Estimates, from a fitted model

For each compound: ML-estimated Vickers hardness [GPa]; ML-estimated atomic volume Ω [Å³]; ML-estimated enthalpy of formation [eV/atom]
Zr₃Cu₄Ge₂, 6.8 15.88 -0.55
Tm(BO2)3, 10.1 9.51 -3.1
Hg₃Se₄, 0.61 26.7 -0.19
Mo₁.₀₁₅S₀.₀₆Se₁.₉₄, 3.75 20.0 -0.80
HfZrFeTiVC₅, 21.6 10.78 -0.67
Sc₂Ni₃Sn, 7.5 15.31 -0.59
Ti₀.₁₂Nb₀.₈₈C [Fm3̄m, no. 225], 31.1 10.99 -0.75
Pb₀.₉In₀.₁, 0.361 29.6 -0.03